# Learned estimates of DFT results for real and hypothetical materials (not simulated directly)

With ML-r²SCAN, we obtain for the (011) surface of Tl2NCl3 (Ibam) an estimated electronic band gap of the surface of 2.52 eV.

Calculations on Pr$_2$Zn$_5$Hf (No. 63) with ML-r²SCAN yield an energy of the lowest plasmon mode of 13.3 eV.